Surrogate-model predictions

According to surrogate HSE06, Cr at an interstitial site neighboring a Pd atom occupying a Si lattice site in 4H-silicon carbide (P63mc, No. 186) (remark: shallow levels aren't counted) has a charge-state transition level (0/+) referenced to the VBM of 0.99 eV.
At the ML-predicted HSE06 level, the O vacancy neighboring a Ca atom occupying an In lattice site in c-indium oxide (remark: shallow levels aren't counted) shows a charge-state transition level (+/2+) under the CBM of 2.53 eV.
According to ML-estimated HSE06, As on Hf's site next to N on O's site in HfO2 (Pca21) (remark: shallow levels aren't counted) has a charge-state transition level (8−/4−) referenced to the VBM of 5.99 eV.
At the ML-estimated HSE06 level, Nb on Zr's site next to interstitial Zr in monoclinic ZrO2 (P21/c) (remark: shallow levels aren't counted) shows a charge-state transition level (+/2+) referenced to the VBM of 3.86 eV.
According to surrogate HSE06, Fe at an interstitial site neighboring a C atom occupying an O lattice site in alpha-alumina (remark: shallow levels aren't counted) has a charge-state transition level (5+/6+) referenced to the VBM of 0.82 eV.
At the surrogate HSE06 level, Cr at an interstitial site neighboring a S atom occupying an O lattice site in quartz-type germanium dioxide (remark: shallow levels aren't counted) shows a charge-state transition level (2+/3+) under the CBM of 5.15 eV.
At the ML-HSE06 level, Li at an interstitial site neighboring a Se substitutional in diamond cubic silicon (remark: shallow levels aren't counted) shows a charge-state transition level (0/+) referenced to the VBM of 1.09 eV.
According to estimated HSE06, Zr on Zn's site next to interstitial Zn in wurtzite ZnO (P63mc) (remark: shallow levels aren't counted) has a charge-state transition level (2+/4+) referenced to the VBM of 1.97 eV.